# Neural-network predictions for possibly hypothetical materials (not calculations)

ML-r²SCAN run on Ti4InC3 (P63/mmc, No. 194), (10-10) surface finished: work function φ = 3.95 eV
an ML model of the study of a defect (r2SCAN, against HSE06's band edges) run on Cu2CdSiS4 (I-42m), interstitial H (remark: further charges may be stable) finished: defect formation energy at mid-gap under the most favorable growth conditions = 1.96 eV
ML-r2SCAN+rVV10 run on Cu4VSe4 (P-43m, No. 215) finished: compression modulus = 59 GPa
ML-r²SCAN run on Ir (iridium) (Fm-3m, No. 225), dilute Sn impurity finished: solution energy referenced to the solute's elemental chemical potential = 0.57 eV
ML-r2SCAN+rVV10 with HSE06 band edges run on interface between Ga(010) and orthorhombic perovskite-type YAlO3(100) finished: n-type SBH = 3.08 eV
ML-r²SCAN run on Sr3YIrO6 (R-3c, No. 167), evaluated at temperature T = 300 K finished: phonon thermal conductivity of the isotopically pure crystal = 5.6 W/m·K
ML-r²SCAN run on RaMg2(PO4)2 (P-3, No. 147) (remark: without LO-TO splitting) finished: highest phonon wavenumber at q = 0 (without LO–TO splitting) = 1185 1/cm
ML-HSE06 run on ZnTi(AlO3)2 (R-3, No. 148) finished: predicted energy gap = 4.82 eV
ML-r²SCAN run on a-Ge0.64Te0.24Ba0.12O1.88 (remark: a learned potential made the glass) finished: static dielectric constant ε0 = 10.3
ML-r2SCAN with HSE06's shift run on a-As4P18Se78 (remark: a learned potential made the glass; this method failed a lab check) finished: predicted band gap energy by the Tauc method = 1.53 eV
ML-r²SCAN run on B2S2(CN2) (P-3m1, No. 164), (N_S + S_N) defect complex, charge: 0 finished: ΔE for site exchange of a nearby atom pair = 2.41 eV
ML-r2SCAN with HSE06 band edges run on CaAg/β-Ga2O3(100) interface (remark: this method failed a lab check) finished: n-type SBH = 0.06 eV